These calculated values have been blurred a little, so none is exact.

Based on approximate r2SCAN (Ansatz, on VASP's structure, force limit: 0.01, spin orbit: False), the ΦBn shift for Sn for Si in plane 1 (site 2, with 2 Ti and 2 Si as neighbours) at a contact of amorphous Ti0.50Si0.50 on Si, sample 10 is estimated at -0.11 eV.
Approximate r2SCAN (VASP, relaxed) puts the ΦBn shift for the Si0.5Ge0.5/amorphous Ti0.62(Si,Ge)0.38 interface (sample 3) with P in place of Si at site 1 of layer 5 (neighboring atoms: 1 Ge and 3 Si) at -0.70 eV.
This section concerns the Se impurity on the Si site surrounded by 4 Ti and 2 Si (site 6) in the amorphous layer of an a-Ti0.50(Si,Ge)0.50/Si0.5Ge0.5 contact (wide sample 10), whose ΦBn shift in approximate r2SCAN (VASP, relaxed) is 0.0 eV.
Checked the approximate HSE06 with spin–orbit coupling ΦBn shift for the Sb-for-Ge substitution at site 3 in plane 1 of the a-Ti0.62(Si,Ge)0.38-on-Si0.5Ge0.5 contact (coordination 3 Ti + 1 Ge + 2 Si, sample 3) and got -0.18 eV.
Question: For the antimony dopant replacing silicon at site 1 of atomic plane 1 (coordinated by 4 Si) at the interface between silicon and amorphous Pt0.50Si0.50, sample 1, what is the ΦBn shift in approximate HSE06 with spin–orbit coupling? Answer: about -0.4 eV.
The table lists the approximate r2SCAN (VASP, relaxed) ΦBn shift for the Sb dopant occupying void site 1, surrounded by 3 Ti and 5 Ge atoms, in the film of amorphous-Ti0.50Ge0.50-on-Ge contact sample 1 as about -0.01 eV.
